Rough figures, taken from calculations and perturbed at random

{"compound": "gallium(III) phosphide", "system": "Mg incorporated on the Ga sublattice neighboring S incorporated on the P sublattice", "method": "approximate HSE06", "binding energy (energy released on pairing) for EF at the CBM [eV]": 1.02}
{"compound": "monoclinic hafnia", "system": "Sn incorporated on the Hf sublattice neighboring Li at an interstitial site", "method": "approximate HSE06", "binding energy (energy released on pairing) for Sn(Hf)^0 + Li(i)^+ ⇌ (Sn(Hf)-Li(i))^+ [eV]": 0.67}
{"compound": "2H-molybdenum disulphide", "system": "C incorporated on the S sublattice neighboring Se incorporated on the S sublattice", "method": "approximate HSE06", "remark": "C_S–Se_S(-2) has its parts in two layers", "binding energy (energy released on pairing) for C(S)^2- + Se(S)^0 ⇌ (C(S)-Se(S))^2- [eV]": -0.01}
{"compound": "c-boron nitride", "system": "C incorporated on the B sublattice neighboring C incorporated on the B sublattice", "method": "approximate HSE06", "binding energy (energy released on pairing) for C(B)^0 + C(B)^+ ⇌ (C(B)-C(B))^+ [eV]": 0.34}